Estimates, from a fitted model

# ML-estimated thermal conductivity λ [W/(cm K)]; ML-estimated formation enthalpy [eV/atom]; ML-estimated Debye temperature [K]
SbBaS₃ | 0.0078, -1.20, 210
BiSnSrS₃F (space group P4/nmm) | 0.0075, -1.47, 220
YZn₂.₉₅Cd₀.₀₅As₃ | 0.0248, -0.64, 300
Sn₉S₂ | 0.132, -0.23, 180
RhCaSb | 0.136, -0.86, 280
H₆C₂TeO₂ (space group C2/c) | 0.0183, -0.44, 220
La₄Sb₂Si (space group I-43d) | 0.0097, -1.10, 210
Al₃Ho₄CsS₁₁ | 0.0115, -1.93, 250
AgAlRb₂P₂ | 0.0108, -0.59, 210
Mn₄RbN₃O₁₀ | 0.0180, -1.22, 340
Ca₀.₉₆Co₀.₀₄CO₃ (space group R-3c) | 0.0313, -2.47, 510
AuSTl | 0.0083, -0.23, 110
Hg₃PO₄F (space group P2₁3) | 0.0112, -1.47, 190
OH₃Br | 0.0139, -0.87, 230
Eu2Cu0.9Zn0.1H4S2O12 | 0.0258, -1.93, 350
Zn₀.₈Be₀.₂Se | 0.050, -0.88, 290
ScPSe₄ | 0.0256, -0.87, 200
PAuO₄ (space group C2/c) | 0.071, -1.47, 230
ErYbSe₃ (space group Cmcm) | 0.0117, -2.02, 210
SmScS3 | 0.0154, -2.29, 330
Sc₀.₄₄Al₀.₅₆N (space group P6₃mc) | 0.124, -1.81, 750
GaBa₃Sb₃ | 0.0086, -1.03, 180
Ag₆Ge₆Bi₄Se₆S₁₅ | 0.00395, -0.33, 200
VTlSe₂ | 0.0090, -0.68, 170